Machine-learning estimates, not calculations

ML-predicted r2SCAN run on quartz-type GeO2, +1 state of Mo interstitial finished: migration enthalpy = 1.03 eV